crystal, theory, remark, valence offset (film less substrate) [eV]
LiF(100) [Fm3̄m]/MoTe₂(0001) [P6₃/mmc] interface, ML-r²SCAN+rVV10 with HSE06 band edges, -, -4.39
BaSi₂O₅(100) [Pnma]/CdNiTe₂(100) [P4̄m2] [zincblende (110)] interface, ML-r²SCAN+rVV10 with HSE06 band edges, -, -1.70
Gd₃BiO₃(201̄) [C2/m]/La₂Si₂O₇(001) [P2₁/c] interface, ML-r²SCAN+rVV10 with HSE06 band edges, 4f levels left out, 5.10
SrCeN₂(101̄4) [R3̄m]/RuAl₂(101) [Fddd] interface, ML-r²SCAN+rVV10 with HSE06 band edges, -, -1.78
CsH(100) [Fm3̄m]/CuInO₂(011̄2) [R3̄m] interface, ML-r²SCAN+rVV10 with HSE06 band edges, -, -0.42
BaZnOS(110) [Cmcm]/BeO(101̄0) [P6₃mc] interface, ML-r²SCAN+rVV10 with HSE06 band edges, -, 3.14
KLaS₂(101̄4) [R3̄m]/Cs₂PtC₂(112̄0) [P3̄m1] interface, ML-r²SCAN+rVV10 with HSE06 band edges, -, -1.85
LuN(100) [Fm3̄m]/ZnSe(110) [F4̄3m] interface, ML-r²SCAN+rVV10 with HSE06 band edges, -, 0.74
Sr₂NBr(101̄1) [R3̄m]/Ca₂Sn(001) [Pnma] interface, ML-r²SCAN+rVV10 with HSE06 band edges, -, -2.29
Ba₂TiSi₂O₈(100) [P4bm]/ZnSnP₂(110) [I4̄2d] interface, ML-r²SCAN+rVV10 with HSE06 band edges, -, -3.83
BN(110) [F4̄3m]/BaHBr(001) [P4/nmm] interface, ML-r²SCAN+rVV10 with HSE06 band edges, -, -1.58
RbTbS₂(101̄4) [R3̄m]/Sb₂Se₃(100) [Pnma] interface, ML-r²SCAN+rVV10 with HSE06 band edges, 4f levels left out, -0.13
"SnF₃(111) [Fm3̄m]/Ag₂SO₄(111) [Fddd] interface, fit 2", ML-r²SCAN+rVV10 with HSE06 band edges, -, -0.77
Imma Zn2SnO4(010) [spinel (110)] on Pmn21 Cu2CdGeS4(110), ML-r²SCAN+rVV10 with HSE06 band edges, -, -1.44
PbS(100) [Fm3̄m]/NaLuS₂(101̄4) [R3̄m] interface, ML-r²SCAN+rVV10 with HSE06 band edges, -, 1.29
CaSe(100) [Fm3̄m]/MgCl₂(0001) [P3̄m1] interface, ML-r²SCAN+rVV10 with HSE06 band edges, -, 4.24
Li₂S(111) [Fm3̄m]/BiAlO₃(112̄0) [R3c] interface, ML-r²SCAN+rVV10 with HSE06 band edges, -, 1.27
"PtS₂(0001) [P3̄m1]/BaAl₂O₄(101̄0) [P6₃22] interface, fit 2", ML-r²SCAN+rVV10 with HSE06 band edges, -, 1.21
"Sr₂TiO₄(001) [I4/mmm]/Ge(111) [Fd3̄m] interface, fit 3", ML-r²SCAN+rVV10 with HSE06 band edges, -, -3.34
"NaF(100) [Fm3̄m]/Cs₂O(0001) [R3̄m] interface, fit 2", ML-r²SCAN+rVV10 with HSE06 band edges, -, -6.15
P4/nmm CaHBr(001) on I4/mmm Sr2TiO4(001), ML-r²SCAN+rVV10 with HSE06 band edges, -, -2.43
MgO(100) [Fm3̄m]/AlGaN₂(100) [Pmc2₁] [wurtzite (11-20)] interface, ML-r²SCAN+rVV10 with HSE06 band edges, -, -1.64
KCl(100) [Fm3̄m]/PtS(110) [P4₂/mmc] interface, ML-r²SCAN+rVV10 with HSE06 band edges, -, -3.06
YF₃(010) [Pnma]/YSeF(0001) [R3̄m] interface, ML-r²SCAN+rVV10 with HSE06 band edges, -, -5.14
Fm-3m NaF(100) on F-43m BAs(110), ML-r²SCAN+rVV10 with HSE06 band edges, -, -2.98
InVO₄(010) [Cmcm]/WS₂(0001) [P6₃/mmc] interface, ML-r²SCAN+rVV10 with HSE06 band edges, -, -4.07
I41/amd ScVO4(101) on Pnnm OsAs2(010), ML-r²SCAN+rVV10 with HSE06 band edges, -, -2.57
TiO₂(100) [P4₂/mnm]/Ba₂SnO₄(001) [I4/mmm] interface, ML-r²SCAN+rVV10 with HSE06 band edges, -, -2.09
SiO₂(100) [P4₁2₁2]/ScAlN₂(110) [Pmc2₁] [wurtzite (10-10)] interface, ML-r²SCAN+rVV10 with HSE06 band edges, -, -2.30
CsH(110) [Fm3̄m]/BaAgP(112̄0) [P6₃/mmc] interface, ML-r²SCAN+rVV10 with HSE06 band edges, -, -2.32
LaCuO₂(112̄0) [R3̄m]/HfSiO₄(110) [I4₁/amd] interface, ML-r²SCAN+rVV10 with HSE06 band edges, -, 2.87
ZnPdF₆(011̄2) [R3̄]/Na₂HgO₂(001) [I4/mmm] interface, ML-r²SCAN+rVV10 with HSE06 band edges, -, -2.53